These calculated values have been blurred a little, so none is exact.

We consider Hf substituting for La (HfLa) in hexagonal lanthanum sesquioxide (remark: a level of Hf_La(0) may be missing), for which the approximate HSE metastable donor ionization energy (+/0) is 0.88 eV.
Approximate HSE puts the metastable donor ionization energy (+/0) for the H–H complex (Hᵢ–Hᵢ) in cubic yttrium sesquioxide (No. 206) at 4.22 eV.
For an interstitial H atom (Hᵢ) in monoclinic hafnium(IV) oxide (No. 14), we find the approximate HSE metastable donor ionization energy (+/0) to be about 0.51 eV.
For reference, the approximate HSE metastable donor ionization energy (+/0) for the C–Y complex (CO–YZr) in ordered Hf₀.₅Zr₀.₅O₂ (No. 7, ordered alloy phase) is about 2.62 eV.
When the Ge–N complex (GeY–NO) in bixbyite yttrium sesquioxide is treated with approximate HSE, the metastable (2+/+) thermodynamic transition level below the conduction band edge is about 3.5 eV.
Evaluating the metastable (0/-) thermodynamic transition level below the conduction band edge for the P–P complex (PSi–PSi) in zirconium(IV) silicate (No. 141) with approximate HSE gives 0.37 eV.
In approximate HSE, the metastable donor ionization energy (+/0) associated with the Ge–Hf complex (GeLa–HfLa) in hexagonal lanthanum sesquioxide (remark: the host may rearrange around Ge_La–Hf_La(0)) is about 2.84 eV.
The approximate HSE functional places the metastable (0/-) thermodynamic transition level below the conduction band edge for Mg on In's site next to Mg on In's site in bixbyite In2O3 (Ia-3) at 0.9 eV.
For Mg on Hf's site next to Sn on Hf's site in monoclinic HfO2 (P21/c), the metastable (-/2-) thermodynamic transition level below the conduction band edge expected from approximate HSE is 4.8 eV.
If approximate HSE is used for Al on Si's site next to a vacancy of N in β-Si3N4 (P63/m), the resulting metastable donor ionization energy (+/0) is 5.96 eV.
The approximate HSE prediction for the metastable (3-/4-) thermodynamic transition level below the conduction band edge of the Si vacancy (VSi) in hafnium(IV) silicate (No. 141) (remark: v_Si(-4) may not be converged; v_Si can rearrange into a lower defect) is about 4.48 eV.
